Estimated by a model fitted to DFT

- tetragonal Ti5Te4(110)/cubic LuMg(100): estimated r2SCAN+rVV10 work of separation W_sep 1.7 J/m^2